Output of a DFT surrogate for real and hypothetical materials (not first-principles results):

ML-r2SCAN meta-GGA run on PuSn2 in I4_1/amd finished: R(633 nm) = 61.5 %
ML-r2SCAN meta-GGA run on Ca3Pt2Au in Cmmm finished: R(633 nm) = 71.9 %